Surrogate-model predictions

Calculations on Fm-3m LaMg3(111) on P-31m Ta2N(0001) with surrogate r²SCAN+rVV10 yield a W_sep of 3.1 J/m².
Calculations on ThN(100) grown on KBr(100) with surrogate r²SCAN+rVV10 (remark: this method failed a lab check: work of separation) yield a W_sep of 0.3 J/m².
With surrogate r²SCAN+rVV10, we obtain for SiTe2(0001) grown on ScAlN2(110) [wurtzite (10-10)] (remark: this method failed a lab check: work of separation) a W_sep of 0.7 J/m².
Calculations on NbAs2(001) grown on TaB(001) with surrogate r²SCAN+rVV10 yield a W_sep of 3.7 J/m².
With surrogate r²SCAN+rVV10, we obtain for Fm-3m Co(100) on Pm-3m Ni3Si(100) a W_sep of 5.5 J/m².
Calculations on trigonal GeO2(10-11) grown on BP(110) with surrogate r²SCAN+rVV10 yield a W_sep of 1.5 J/m².
Calculations on Fm-3m CoSi2(111) on R-3m RbNdSe2(10-14) with surrogate r²SCAN+rVV10 (remark: this method failed a lab check: work of separation) yield a W_sep of 0.7 J/m².
Calculations on Ir(110) grown on Ge(100) with surrogate r²SCAN+rVV10 (remark: this method failed a lab check: work of separation) yield a W_sep of 4.2 J/m².
With surrogate r²SCAN+rVV10, we obtain for Tc(10-10) grown on LiPb(11-20) a W_sep of 2.2 J/m².
Calculations on Ir(110) grown on CaCN2(11-20) with surrogate r²SCAN+rVV10 (remark: this method failed a lab check: work of separation) yield a W_sep of 1.4 J/m².
Calculations on I4/mcm Hf2Si(101) on P4/mmm K2PtCl4(111) with surrogate r²SCAN+rVV10 (remark: this method failed a lab check: work of separation) yield a W_sep of 2.1 J/m².
Calculations on Rh(111) grown on LaMg3(111) with surrogate r²SCAN+rVV10 yield a W_sep of 3.9 J/m².
Calculations on AlTi4N3(0001) grown on HfS2(0001) with surrogate r²SCAN+rVV10 (remark: this method failed a lab check: work of separation) yield a W_sep of 2.4 J/m².
Calculations on RuAl(100) grown on Cu2CdGeTe4(001) with surrogate r²SCAN+rVV10 (remark: this method failed a lab check: work of separation) yield a W_sep of 3.3 J/m².
Calculations on Nb2GaC(0001) grown on Bi2O3(010) with surrogate r²SCAN+rVV10 (remark: this method failed a lab check: work of separation) yield a W_sep of 1.8 J/m².
Calculations on Ti2GaC(0001) grown on Cu3TaSe4(110) with surrogate r²SCAN+rVV10 (remark: this method failed a lab check: work of separation) yield a W_sep of 2.5 J/m².
With surrogate r²SCAN+rVV10, we obtain for NbAu2(10-10) grown on BP(110) (remark: this method failed a lab check: work of separation) a W_sep of 3.4 J/m².
Calculations on Ni3Sn4(001) grown on Ag3PO4(100) with surrogate r²SCAN+rVV10 (remark: this method failed a lab check: work of separation) yield a W_sep of 1.6 J/m².
With surrogate r²SCAN+rVV10, we obtain for Al(001) in contact with SrMoO3(110) (cubic perovskite type) (remark: this method has passed no lab check, and failed one on pairs that react) a W_sep of 2 J/m².
Calculations on A15 W(110) grown on TaSb2(10-1) with surrogate r²SCAN+rVV10 yield a W_sep of 2.5 J/m².
With surrogate r²SCAN+rVV10, we obtain for Hf(10-11) grown on K3Sb(10-10) (remark: this method failed a lab check: work of separation) a W_sep of 0.9 J/m².
With surrogate r²SCAN+rVV10, we obtain for PdCu3(111) grown on InGaSb2(100) [zincblende (110)] (remark: this method failed a lab check: work of separation) a W_sep of 1.7 J/m².
Calculations on TaC(100) grown on ε-GaSe(0001) with surrogate r²SCAN+rVV10 (remark: this method failed a lab check: work of separation) yield a W_sep of 0.6 J/m².
Calculations on BiOCl(001) grown on tetragonal BaTiO3(100) with surrogate r²SCAN+rVV10 yield a W_sep of 0.6 J/m².